Machine-learning estimates, not calculations

estimated r2SCAN+rVV10 gives the FePt (100)/MgO (100) interface (remark: this method failed a lab check: work of separation) a W_sep of 0.96 J/m2.